A fitted model's guesses for real and hypothetical materials

ML-r2SCAN+rVV10 predicts that CaTe(100) on Sc<sub>2</sub>Si<sub>2</sub>O<sub>7</sub>(110) (remark: this method failed a lab check) has a work of separation of 0.55 J/m².
ML-r2SCAN, quasi-harmonic to first order gives Cu<sub>2</sub>AlBS<sub>4</sub> (I-4, no. 82) a mean linear thermal expansion at 300 K by r2SCAN of 8.5 10⁻⁶/K.
ML-HSE06 hybrid DFT predicts that AgSiMnO<sub>6</sub>(001) surface (C2/c, no. 15) (from the bulk band edges) has an ionization potential of 7.03 eV.
ML-r2SCAN+rVV10 predicts that Rb₂AgNbSe₄ (Fddd, no. 70) has a bulk modulus of 19.0 GPa.
ML-r2SCAN meta-GGA gives Ca<sub>2</sub>TlAsO<sub>6</sub>(100) surface (P2<sub>1</sub>/c, no. 14) a surface energy of 1.06 J/m².
ML-r2SCAN meta-GGA predicts that a neutral Cr vacancy defect in VCr<sub>14</sub>Fe (Cmmm, no. 65) (Cr-rich conditions) has a defect formation energy of 2.27 eV.
ML-r2SCAN with HSE06 band edges gives the Ti<sub>3</sub>SiC<sub>2</sub>/Si(111) interface, with Te segregated at the interface (remark: this method failed a lab check) an electron barrier of 0.25 eV.
ML-r2SCAN+rVV10 predicts that Cd(0001) on YPO4(100) (zircon structure) (remark: this method failed a lab check) has a work of separation of 0.49 J/m².
ML-r2SCAN+rVV10 with HSE06 band edges predicts that TlInS<sub>2</sub>(0001)/In<sub>2</sub>Ge<sub>2</sub>O<sub>7</sub>(010) has a valence offset (film less substrate) of 2.99 eV.
ML-r2SCAN meta-GGA predicts that AuTaO<sub>4</sub> (Cmmm, no. 65) has a hole mass of 1.61 m_e.
ML-r2SCAN meta-GGA gives the (110) surface of WTc2Ge (Fm-3m) a work function of 4.64 eV.
ML-r2SCAN+rVV10 predicts that Ga<sub>2</sub>HfS<sub>4</sub>(01-13) surface (P3m1, no. 156) has an ionization potential of 5.67 eV.
ML-r2SCAN+rVV10 gives Ag(001) on a Ta<sub>2</sub>C(01−12) substrate (remark: this method failed a lab check) a work of separation of 2.69 J/m².
ML-r2SCAN with HSE06's shift gives amorphous La48Ti29Ba15Zr8 oxide (remark: a learned potential made the glass; this method failed a lab check) a predicted Tauc gap of 4.74 eV.
ML-r2SCAN, without spin-orbit coupling, averaged at 300 K, over all directions gives Sn<sub>3</sub>S<sub>5</sub> (P2<sub>1</sub>/m, no. 11) a mean hole mass of 0.77 mₑ.
ML-r2SCAN+rVV10 predicts that Mg<sub>3</sub>Tl<sub>5</sub> (Cmcm, no. 63) has a bulk modulus of 42.1 GPa.
ML-r2SCAN meta-GGA predicts that SrCoMoO6 (P312) has a hole mass of 4.1 m_e.
ML-r2SCAN meta-GGA gives SrLa<sub>2</sub>Be<sub>3</sub>P<sub>2</sub>O<sub>12</sub> (Pnma, no. 62) a predicted band gap of 5.11 eV.
ML-r2SCAN+rVV10 predicts that Na<sub>2</sub>ZrAs<sub>2</sub> (Ibam, no. 72) has a static permittivity of 14.5.
ML-r2SCAN meta-GGA gives SrIrAl<sub>6</sub> (P4/mmm, no. 123) a plasma frequency of 5.06 eV.
ML-r2SCAN with HSE06's shift predicts that amorphous Si56Mn22Al19B3 oxide (remark: a learned potential made the glass; this method failed a lab check) has a predicted Tauc gap of 4.30 eV.
ML-r2SCAN+rVV10 gives NaBr(110) on AgCu<sub>2</sub>PS<sub>4</sub>(110), coincidence cell 4 (remark: this method failed a lab check) a work of separation of 0.32 J/m².
ML-r2SCAN meta-GGA gives I in Ni at 650 K a free energy of segregation to grain boundaries of -1.32 eV.
ML-r2SCAN meta-GGA gives Be<sub>2</sub>SiC<sub>2</sub>(10-10) surface (P6<sub>3</sub>mc, no. 186) a surface energy of 2.14 J/m².
ML-r2SCAN+rVV10 predicts that a-C<sub>0.89</sub>Ta<sub>0.11</sub> (3.299 g/cc) (remark: a learned potential made the glass) has a formation energy of 0.56 eV/atom.
ML-DFT (PBEsol) gives Ga<sub>6</sub>Co<sub>4</sub>Ni<sub>2</sub>Pd<sub>3</sub> (P4/mmm, no. 123) a shear modulus of 62 GPa.
ML-r2SCAN meta-GGA predicts that the (001) surface of LaCe3Y2N6 (C2/m) has an adsorption energy of N by r2SCAN of -0.52 eV.
ML-r2SCAN with HSE06's shift predicts that amorphous zirconium silicon aluminum lanthanum oxynitride (Zr<sub>0.35</sub>Si<sub>0.3</sub>Al<sub>0.24</sub>La<sub>0.11</sub>O<sub>0.97</sub>N<sub>0.57</sub>) (remark: a learned potential made the glass; this method failed a lab check) has a predicted Tauc gap of 3.83 eV.
ML-r2SCAN meta-GGA gives Ca3Mg7In2CuRh2 (P3m1) a plasma frequency of 4.20 eV.
ML-r2SCAN+rVV10 predicts that a neutral Te vacancy defect in Ag<sub>2</sub>SnTe<sub>2</sub>S (Cmc2<sub>1</sub>, no. 36) (Te-rich conditions) has a defect formation energy of 0.88 eV.
an ML model of a learned potential gives amorphous silicon strontium oxynitride (Si<sub>0.73</sub>Sr<sub>0.27</sub>O<sub>1.301</sub>N<sub>0.286</sub>) a density of 3.08 g/cm³.
ML-r2SCAN meta-GGA gives Sr<sub>3</sub>Sn<sub>2</sub>AsRh<sub>6</sub>(100) surface (I4<sub>1</sub>32, no. 214) a work function of 3.36 eV.